# Neural-network predictions

Ag$_4$K$_6$O$_{35}$S$_6$Se$_4$ (space group C2/c) by ML-DFT-r2SCAN → shear modulus 12 GPa
Ca$_5$Cd$_3$H$_{10}$P$_3$Rb$_3$ (space group P3m1) by ML-DFT-r2SCAN → shear modulus 21 GPa
Hf15ScN20 (space group Cm) by ML-DFT (LDA) → shear modulus 133 GPa
As$_{14}$Ga$_3$In$_2$Li$_9$Sr$_9$ (space group Pca2$_1$) by ML-r2SCAN+rVV10 → shear modulus 34 GPa